Within ML-r2SCAN+rVV10, amorphous Ga30Sn4Te66 (remark: a learned potential made the glass) is found to have a density of 5.45 g/cm³.
Pb(111) on top of olivine-structured Mg2SiO4(100) was studied in ML-r2SCAN+rVV10 (remark: this method failed a lab check), where its work of separation equals 0.55 J/m².
BWO (Bi2WO6) (space group No. 12) was studied in ML-r2SCAN and r2SCAN+rVV10, where its static permittivity equals 59.3.
The (041) surface of Mn2GeO4 (space group Pbam) was studied in ML-DFT-r2SCAN, where its ionization potential equals 4.50 eV.